Calculated results with some random noise added

crystal; symmetry; case; functional; result
monoclinic HfO2; -; complex of titanium at a hafnium site and interstitial lithium; approximate HSE06; binding energy (positive if they attract) (between neutral defects) 2.69 eV
diamond cubic Si; Fd-3m; complex of Ag on the Si site and interstitial H; approximate HSE06; binding energy for Ag_Si(-1) + H_i(+1) → Ag_Si–H_i(0) 1.24 eV
θ-Al2O3; -; F on O's site next to F on O's site; approximate HSE06; binding energy (attraction positive) for F_O(-1) + F_O(-1) → F_O–F_O(-2) 0.79 eV